At the ML-r2SCAN+rVV10 level, amorphous B69Ni31 oxide (remark: a learned potential made the glass) shows a Young's modulus of 52.4 GPa.

According to ML-r2SCAN+U, Ba1 Ni1 O6 Te2 [Pnma] has an electron effective mass of 2.23 electron masses.

At the ML-HSE06 level, a Ca(Se) center in Se3 Sn1 Zn1 [R-3] (remark: further charges may be stable) shows a transition level above valence band (+1/0) of 1.02 eV.

At the ML-RPBE level, a (102)-oriented Cu1 Rh2 W1 surface [P4/mmm] shows an adsorption energy of O by RPBE of -0.96 eV.